Within ML-r2SCAN meta-GGA, MnAl3Si2 in No. 60 is found to have a ħω_p of 2.2 eV. Within ML-HSE06 hybrid DFT, the (0001) face of calcium tin oxide in No. 148 (from the bulk band edges) is found to have a VBM depth below vacuum of 5.2 eV. YZrIr2Zn4 in No. 25 was studied in ML-r2SCAN meta-GGA, where its predicted E_gap equals 0.0 eV. NpPO5 in No. 85 was studied in ML-r²SCAN+U, where its ε(0) equals 11. Within ML-r²SCAN+rVV10 with HSE06 band edges, a TmIn3(100) (Pm-3m)/GaPO4(10-10) (P3121) stack, lattice match 3 (remark: this method failed a lab check; 4f levels left out) is found to have an n-SBH of 0.6 eV. Within ML-r²SCAN+rVV10 with HSE06 band edges, the K2HgO2(001) (I4/mmm)/La2Si2O7(001) (P21/c) interface is found to have a valence band offset of K2HgO2 with respect to La2Si2O7 of 1.6 eV. Within ML-r²SCAN+rVV10 with HSE06 band edges, Pb(001) on a berlinite-structured GaPO4(01−12) substrate is found to have an n-SBH of 2.3 eV. PmHfSbO6 in P312 was studied in ML-r2SCAN meta-GGA, where its electronic contribution to the dielectric constant from r2SCAN equals 3.8. KRhF5 in No. 2 was studied in ML-PBEsol+U, where its ε(0) equals 5.8. Within ML-r²SCAN+rVV10 with HSE06 band edges, Ta_Sc in ScPSe3S in No. 2 (remark: further charges may be stable) is found to have an E(0/+) - E_VBM of 1.2 eV. Within ML-HSE06 hybrid DFT, magnesium ultraphosphate in No. 14 is found to have a predicted E_gap of 7.5 eV. potassium sesquioxide in No. 1 was studied in ML-r2SCAN meta-GGA, where its predicted E_gap equals 0.5 eV. Tl2CeTa5O15 in No. 127 was studied in ML-r²SCAN+U, where its electron effective mass m* equals 0.8 m_e. Ba4SbAsBr2 in No. 10 was studied in ML-r²SCAN+rVV10, where its m_h equals 1.5 m_e. Within ML-r2SCAN meta-GGA, non-crystalline Te–La–O–N (28 at.% Te, 9.3 at.% La, 47.6 at.% O and 15 at.% N) (remark: a learned potential made the glass) is found to have a ΔE_form of -1.6 eV/atom. the KTaO3/PbSnO3 interface on a (001) LaGaO3 substrate was studied in an ML model of a dielectric-dependent hybrid + spin-orbit coupling (remark: this method failed a lab check), where its conduction band offset of PbSnO3 with respect to KTaO3 equals 0.1 eV. Gd3NbO7(010) (Cmcm) on a SiO2(110) (I-42d) substrate was studied in ML-r²SCAN+rVV10 (remark: this method failed a lab check), where its W_sep equals 2.3 J m-2. Within ML-r2SCAN meta-GGA, Mg2HfRh2Ag in No. 123 is found to have a resistivity ρ at 300 K of 10 μΩ·cm. ZrSn2O6 in No. 60 was studied in ML-r²SCAN, quasi-harmonic to first order, where its mean linear thermal expansion coefficient at room temperature from r2SCAN equals 4 ×10⁻⁶ K⁻¹. Within ML-r2SCAN meta-GGA, YScP2 in No. 166 is found to have a bulk modulus K of 95 GPa. Ca6MgAg2 in No. 71 was studied in ML-r2SCAN meta-GGA, where its predicted E_gap equals 0.0 eV. Within ML-r²SCAN+rVV10 with HSE06 band edges, Re(0001) on Sn-ended SrSnO3(010) (orthorhombic perovskite structure) is found to have an n-SBH of 0.7 eV. P_S in AsSeS in No. 4 was studied in an ML model of the study of a defect (r²SCAN+rVV10, against HSE06's band edges) (remark: further charges may be stable), where its mid-gap defect formation energy in the most favourable chemical-potential limit equals 1.2 eV. Within ML-r²SCAN+rVV10, CuPdCl4 in P21/c is found to have a predicted E_gap of 0.7 eV.